Surrogate-model predictions

With ML-predicted r²SCAN, we obtain for N_i diffusion in 4H-silicon carbide (q=-3) a migration barrier of 2.47 eV.
With ML-predicted HSE06, we obtain for the (Si_O–Zr_Hf) defect complex in monoclinic hafnia (remark: shallow levels aren't counted) an E(0/−) - E_VBM of 3.31 eV.